Compound & Space group & System & Theory & Ionisation energy [eV] \\
\hline
VNaO3 & R-3c & (01-18) surface, from the bulk band edges & ML-HSE06 & 8.25 \\